Machine-learning estimates, not calculations

4H-SiC in P63mc, O on C's site next to interstitial K | ML-predicted HSE06 (remark: shallow levels aren't counted) | transition level above valence band (+3/+2): 1.15 eV